Q: What does ML-r2SCAN+rVV10 give for a V_K[0] center in triclinic K3NTe3 [P-1] (potassium-rich environment)?
A: The E_form is 3.0 eV.

Q: What does ML-r²SCAN give for Ag2Au3Sn [Cmmm]?
A: The heat of formation is 0.0 eV/atom.

Task: estimate the ML-r2SCAN and r2SCAN+rVV10 result for orthorhombic ordered Sr0.75Ba0.25S [Pmn21].
Answer: high-frequency relative permittivity 4.1

Q: What does ML-HSE06+SOC give for an AlxGa1−xSb (x = 0.0625)/In0.4375Al0.5625As0.75Sb0.25 heterostructure on AlAs0.55Sb0.45(001) (remark: this method failed a lab check)?
A: The conduction-band offset (second layer minus the first layer) is -0.2 eV.

Q: What does ML-HSE give for a V_Ag center in orthorhombic Ag3TaSe4 [Pmn21] (remark: further charges may be stable)?
A: The (0/1-) charge transition level above the VBM is 0.1 eV.

Q: What does ML-r²SCAN give for cubic LaAg4Zn [F-43m]?
A: The heat of formation is -0.2 eV/atom.

Q: What does ML-r2SCAN+rVV10 give for the (110) face of orthorhombic LiPF6·H2O [Imma]?
A: The E_vac − E_VBM is 8.8 eV.

Task: estimate the ML-r2SCAN+rVV10 with HSE06 band edges result for monolayer InSe on Os(10-10) (remark: this method failed a lab check).
Answer: Schottky barrier height for electrons 1.0 eV

Task: estimate the ML-r2SCAN+D3 result for GeAsS glass (atomic ratio Ge:As:S = 37:20:43) (remark: a learned potential made the glass).
Answer: predicted energy gap excluding band tails 1.6 eV

Q: What does ML-r2SCAN+U and HSE06 give for Zn2VO4 [C2/m]?
A: The high-frequency relative permittivity is 4.9.

Task: estimate the ML-HSE result for tetragonal BaAl2Si2O8 (barium aluminosilicate) [I4].
Answer: predicted band-gap energy 6.6 eV

Task: estimate the ML-r2SCAN+rVV10 with HSE06 band edges result for the lithium phosphate (010) (lithiophosphate structure)/rhodium(111) interface.
Answer: Schottky barrier height for electrons 4.5 eV

Q: What does ML-r2SCAN+rVV10 give for bilayer Mn3AsS4I (remark: this method failed a lab check)?
A: The work of separation W_sep is 0.32 J m-2.

Q: What does ML-r²SCAN give for the (100) surface of Al3AsS3 [Cm] (from the bulk band edges)?
A: The E_vac − E_VBM is 6.0 eV.

Task: estimate the ML-r²SCAN result for YZr2Sn [P4/nmm].
Answer: elastic shear modulus 39 GPa

Q: What does ML-r2SCAN+rVV10 with HSE06 band edges give for the silicon nitride (0001) (β-silicon nitride structure)/copper(111) interface?
A: The Schottky barrier height for electrons is 3.8 eV.